tetragonal Hf2B2W3O16 (I-42m), Hf_i center
functional: ML-r2SCAN with HSE06 band edges
remark: further charges may be stable
(0/-) acceptor level above the valence band: 4.49 eV

non-crystalline (ZnO)0.674(In2O3)0.143(GeO2)0.183
functional: ML-r2SCAN+rVV10
remark: a learned potential made the glass
volumetric mass density: 5.76 g/cc

crystalline WIr/a-ZrO2 interface
functional: ML-r²SCAN
remark: a learned potential made the glass; this method failed a lab check
effective metal work function: 4.37 eV

trigonal ZnNi2GaS3 (P-3m1)
functional: ML-HSE06+D3
predicted electronic band gap: 0.00 eV